* amorphous HfO$_2$–Nb$_2$O$_5$ (90.1 mol% HfO$_2$, 9.9 mol% Nb$_2$O$_5$): ML-r2SCAN+rVV10 (remark: a learned potential made the glass) density 8.5 g/cm³